Surrogate-model predictions

1. diamond-cubic Ge [Fd-3m], Ag_Ge-K_i complex: surrogate HSE06 binding energy (Fermi level at the conduction band's bottom) 0.82 eV